crystal, space group, functional, elastic modulus [GPa]
CsRh12Sc4Sn2Zn2, P4/mmm, ML-r²SCAN, 106
Sn4As3Se, C2/m, ML-r2SCAN+rVV10, 81